Learned estimates of DFT results for real and hypothetical materials (not calculations):

With ML-r2SCAN, we obtain for Mg4ScGaPd5Rh [Pmmn] a bulk modulus B of 119 GPa. Calculations on LiBaZr2F11 [#87] with ML-r2SCAN yield a bulk modulus B of 69 GPa.